# Estimates from a network trained on simulations (not simulated directly)

N12Se2Te2Ti3 in P2_1/m by ML-r2SCAN+U+rVV10 -> shear elastic modulus 30.7 GPa
GeO4PbSbTl in Pc by ML-r2SCAN+U -> shear elastic modulus 12.6 GPa
CsO6Ta2 in Fd-3m by ML-r2SCAN -> shear elastic modulus 68 GPa
Ca3In4Sn in Cmcm by ML-r2SCAN -> shear elastic modulus 24.0 GPa
Na3HTe in Pnma by ML-r2SCAN -> shear elastic modulus 14.2 GPa
Al2MgRu in Fm-3m by ML-r2SCAN -> shear elastic modulus 48.6 GPa
GaIr2Sr2 in C2/c by ML-r2SCAN -> shear elastic modulus 34.2 GPa
Ga2LaP3 in Cmc2_1 by ML-r2SCAN+rVV10 -> shear elastic modulus 35.6 GPa
H2Zr3 in R-3m by ML-PBEsol -> shear elastic modulus 37.3 GPa
Nd4Zr5 in P6_3/mcm by ML-r2SCAN -> shear elastic modulus 28.5 GPa
Ga10InLa24Sn in P2/c by ML-r2SCAN -> shear elastic modulus 18.7 GPa
La6SbSe3S2 in P4/mmm by ML-r2SCAN+rVV10 -> shear elastic modulus 37.5 GPa